According to ML-DFT (r2SCAN), Fe13Zn2Mg4 (space group Cmmm) has a magnitude of the spin polarization at the Fermi level of 42 %. According to ML-r2SCAN+U, TlSn2Ta3(PO4)6 (space group P1) has a modulus of hydrostatic compression of 37 GPa. According to ML-r2SCAN+rVV10, a neutral tellurium-site vacancy in Be₂MgTe₃ (space group No. 9) has a net magnetic moment of the vacancy supercell relative to the pristine supercell of 0.00 μB. According to ML-DFT (r2SCAN), CuIn₃₁O₃₂ (space group No. 107) has a vibrational free energy at 1000 K of -307 meV atom⁻¹.